Estimated by a model fitted to DFT

At the estimated HSE06 level, the N_As-Ti_Ga pair in zinc-blende GaAs (remark: shallow levels aren't counted) shows a 0/-1 transition level relative to the CBM (downward) of 0.03 eV.